Neural-network predictions for materials that may not exist (not simulated directly)

CrAl5 in Cmmm by ML-r²SCAN -> energy of the lowest non-ferromagnetic order relative to the ferromagnetic state -30 meV per magnetic atom
Co2RhBO6 in P21/c by ML-r²SCAN+U -> energy of the lowest non-ferromagnetic order relative to the ferromagnetic state -12 meV per magnetic atom
NiPd6Te in Fm-3m by ML-r²SCAN -> energy of the lowest non-ferromagnetic order relative to the ferromagnetic state -4 meV per magnetic atom
CoCuC in C2/m by ML-r²SCAN -> energy of the lowest non-ferromagnetic order relative to the ferromagnetic state -12 meV per magnetic atom
PmCo3Si2 in C2/m by ML-r²SCAN (remark: 4f moments left out) -> energy of the lowest non-ferromagnetic order relative to the ferromagnetic state -12 meV per magnetic atom
Rb3CuH6 in P2_1/c by ML-r²SCAN+U -> energy of the lowest non-ferromagnetic order relative to the ferromagnetic state -3 meV per magnetic atom
V3Cr2Br3Cl6F4 in C2 by ML-r²SCAN+U -> energy of the lowest non-ferromagnetic order relative to the ferromagnetic state -4 meV per magnetic atom
Hf6Fe3Co13Pt12 in P2 by ML-r²SCAN -> energy of the lowest non-ferromagnetic order relative to the ferromagnetic state 10 meV per magnetic atom